| Compound | Symmetry | Functional | Result |
|---|---|---|---|
| Na$_3$Sr$_3$GaP$_4$ | P6$_3$mc, #186 | ML-r2SCAN+rVV10 | elastic anisotropy index Aᵁ 0.089 |
| CoCrIr$_2$O$_8$ | Cmmm, #65 | ML-r2SCAN+U | formation energy per atom including spin-orbit coupling -1.32 eV per atom |
| Pt6LaSb | P4/mmm | ML-DFT (r2SCAN) | minimum plasma energy ħω_p 2.43 eV |
| La$_2$Ni$_2$Al | Immm, #71 | ML-DFT (PBEsol) | D(E$_F$) 0.77 per eV per atom |